Estimates, from a fitted model

For each compound: ML-estimated melting temperature T_m [kelvins]; ML-estimated bulk modulus B [GPa]
O0.9Cl0.1: 210 9.5
Cs0.3Rb1.7: 320 2.36
Ce12CsSb10: 2000 55
Cs1.2Rb0.8 [Im-3m, cubic]: 320 2.24
B4O: 2200 203
Cl2Gd: 1100 32.3
AgBiSb2Se6: 860 40.0
I3Tl: 490 10.3
Ti0.99Al0.01: 1900 106
O7Tb2Zr2: 2500 170
Y2Zn: 1200 52
As3Cd3Er: 1300 59
As4B2Ba3: 1400 33.0
Ag3AlS3: 1100 47.1
Al3Mn5: 1500 120
In1.01Cu0.1Se2.9: 900 26.0
MgB6: 2100 168
Al2PtSn: 1300 121
Li(BH3)I [Cmc21]: 540 12.5
Tb3SnGeAs5: 1500 74
Ag2GeSe4Zn: 1100 51
AlIr4: 2100 316
CdCrO6Ti: 1300 94
Ru13Zr57: 1700 115
ScCuSe2: 1500 64
Dy26Pt9Ru8: 1500 94
K0.64Cs0.36Cl: 940 17.1
CIP: 470 9.4
CeNa8O6: 1300 58
OSb2Se2: 840 34.6
S6Se3Tb2Yb4: 1800 70
CoGa5La: 1300 88